Approximate values from a learned model:

Hf8Zr6Ga2Te2As6C [R3m] by ML-r2SCAN, from the Fermi surface => mean plasma frequency 2.5 eV